Machine-learning estimates, not calculations

Formula & Functional & Remark & Interfacial work of separation [J/m^2] \\
\hline
I4/mcm Hf2Si(001) on Fd-3m C(111) & ML-predicted r²SCAN+rVV10 & this method failed a lab check: work of separation & 6.32 \\
F-43m ErNiSb(110) on P42/mnm MgH2(110) & ML-predicted r²SCAN+rVV10 & - & 1.24 \\
Sr(111) on N-ended Ti3AlN(001) (antiperovskite structure) & ML-predicted r²SCAN+rVV10 & this method has passed no lab check, and failed one on pairs that react & 1.27 \\
yttrium hexaboride (111) (Pm-3m)/barium orthovanadate (0001) (R-3m) & ML-predicted r²SCAN+rVV10 & this method failed a lab check: work of separation & 0.9 \\
Pt$_2$Si$_3$(0001) (P6$_3$/mmc)/Co$_2$MnGa(100) (Fm-3m) & ML-predicted r²SCAN+rVV10 & - & 3.9 \\
strontium pyrotantalate (010) (Cmcm)/indium nitride (11-20) (P6$_3$mc) & ML-predicted r²SCAN+rVV10 & - & 0.77 \\
yttrium oxyfluoride (0001) (R-3m)/TbNiSb(100) (F-43m) & ML-predicted r²SCAN+rVV10 & - & 0.68 \\
zirconium oxysulfide (110) (P2$_1$3)/PZT 50/50 (100) (I4mm) [perovskite (110)] & ML-predicted r²SCAN+rVV10 & - & 1.73 \\
titanium aluminide (001) (P4/mmm)/PrCd(111) (Pm-3m) & ML-predicted r²SCAN+rVV10 & - & 2.62 \\
titanium trialuminide (112) (I4/mmm)/Hf$_5$Ge$_3$(10-10) (P6$_3$/mcm) & ML-predicted r²SCAN+rVV10 & - & 3.53 \\
ZrRh$_3$(110) (Pm-3m)/lanthanum antimonide (100) (Fm-3m) & ML-predicted r²SCAN+rVV10 & - & 2.74 \\
molybdenum disilicide (001) (I4/mmm)/LaNi$_2$(111) (Fd-3m) & ML-predicted r²SCAN+rVV10 & - & 2.96 \\
P63/mmc Cr2AlC(0001) on P-6m2 NbN(10-10) & ML-predicted r²SCAN+rVV10 & - & 4.01 \\
Bi$_2$GeO$_5$(100) (Cmc2$_1$)/lanthanum stannate (100) (Fd-3m) & ML-predicted r²SCAN+rVV10 & - & 1.87 \\
niobium digermanide (10-10) (P6$_2$22)/Ba$_2$Nb$_5$O$_9$(001) (P4/mmm) & ML-predicted r²SCAN+rVV10 & - & 1.69 \\
praseodymium oxysulfide (0001) (P-3m1)/silver phosphate (110) (P-43n) & ML-predicted r²SCAN+rVV10 & - & 1 \\
tungsten(110) (Im-3m)/platinum silicide (100) (Pnma) & ML-predicted r²SCAN+rVV10 & - & 4.19 \\
hafnium diboride (10-11) (P6/mmm)/gold(110) (Fm-3m) & ML-predicted r²SCAN+rVV10 & - & 2.85 \\
chromium monoboride (010) (Cmcm)/magnesium aluminate (100) (Fd-3m) & ML-predicted r²SCAN+rVV10 & this method failed a lab check: work of separation & 2.48 \\
CuAu(001) (P4/mmm)/zirconium trisulfide (001) (P2$_1$/m) & ML-predicted r²SCAN+rVV10 & this method failed a lab check: work of separation & 1.55 \\
thulium(0001) (P6$_3$/mmc)/Pt$_2$Ge$_3$(100) (Pnma) & ML-predicted r²SCAN+rVV10 & - & 4.01 \\
Pm-3m ZrIr3(100) on Imma MgB7(010) & ML-predicted r²SCAN+rVV10 & this method failed a lab check: work of separation & 3.48 \\
TiAlN$_2$(001) (P4/mmm) [rock salt (100)]/silver indium oxide (01-12) (R-3m) & ML-predicted r²SCAN+rVV10 & this method failed a lab check: work of separation & 1.94 \\
Ba(110) on ScPO4(100) (zircon structure) & ML-predicted r²SCAN+rVV10 & this method failed a lab check: a work of adhesion's change between two substrates & 0.81 \\
niobium digermanide (0001) (P6$_2$22)/Hf$_3$Si$_2$(100) (P4/mbm) & ML-predicted r²SCAN+rVV10 & - & 3.27 \\
Pm-3n Mo3Ga(111) on Fd-3m LaNi2(100) & ML-predicted r²SCAN+rVV10 & - & 3.63 \\
Fd-3m La2Zr2O7(110) on Fm-3m PrN(100) & ML-predicted r²SCAN+rVV10 & - & 0.82 \\
lanthanum oxyfluoride (101) (P4/nmm)/RbTbS$_2$(0001) (R-3m) & ML-predicted r²SCAN+rVV10 & - & 0.26 \\
strontium bismuth tantalate (110) (Cmc2$_1$)/rubidium auride (110) (Pm-3m) & ML-predicted r²SCAN+rVV10 & - & 0.93 \\
Sb$_2$Te$_2$Se(0001) (R-3m)/aluminum niobate (001) (C2/m) & ML-predicted r²SCAN+rVV10 & - & 0.26 \\
LaNi$_2$(111) (Fd-3m)/VIr$_3$(111) (Pm-3m) & ML-predicted r²SCAN+rVV10 & - & 3.54 \\
Pm-3m YPd3(111) on Fm-3m Na2Se(111) & ML-predicted r²SCAN+rVV10 & this method failed a lab check: work of separation & 0.75 \\